These calculated values have been blurred a little, so none is exact

Crystal  System  Method  Remark  Trap level Et − Ev (1-/2-) [eV]
4H-silicon carbide  complex formed by a silicon vacancy and an arsenic atom occupying a silicon lattice site  approximate HSE06  As_Si–v_Si can rearrange into a lower defect  1.8